- SrCa6Zr2Pt8 intermetallic (space group No. 51): ML-DFT (r2SCAN) intensity reflection coefficient at 633 nm 65.2 %
- ZrSi2N4 (space group C2/c): ML-DFT (r2SCAN) estimated E_g (direct) 2.42 eV
- Cu3Fe2Ti6TeAs6 (space group No. 160): ML-DFT (r2SCAN) average elastic wave velocity v_m 3.26 km s⁻¹
- Cs2TeSe2S (space group No. 156): ML-DFT (r2SCAN) r2SCAN band gap without spin-orbit coupling 1.64 eV
- IrInMn3Y5C7 (space group No. 71): ML-DFT (r2SCAN) hyperbolic bandwidth 0.000 eV
- Al0.125Ga0.875As0.8125Sb0.1875/In0.5Al0.5As0.6875P0.3125 heterostructure on a (110) Al0.375Ga0.625P substrate: ML-HSE06 + spin-orbit coupling estimated band gap E_g of Al0.125Ga0.875As0.8125Sb0.1875 0.81 eV
- Zr6IrSi (space group R-3): ML-DFT (r2SCAN) interband contribution to ε_2 at 3 eV 14.5
- FeCoY2 intermetallic (space group No. 8): ML-DFT (r2SCAN) interband contribution to ε_2 at 5 eV 5.48
- MoRe2Ga8 intermetallic (space group No. 12): ML-DFT (r2SCAN) elastic tensor component C33 281 GPa
- Sc4InNiB2 (space group P-6m2): ML-DFT (r2SCAN) cohesion energy calculated with SO coupling 4.92 eV atom⁻¹
- KLiTe (potassium lithium telluride) (space group No. 129), neutral Va(K) defect, K-rich: ML-DFT (r2SCAN) defect formation energy (no ionic relaxation) 3.05 eV
- Ca5PtSi2 (calcium platinum silicide) (space group No. 140): ML-DFT (r2SCAN) interband contribution to ε_2 at 3 eV 8.7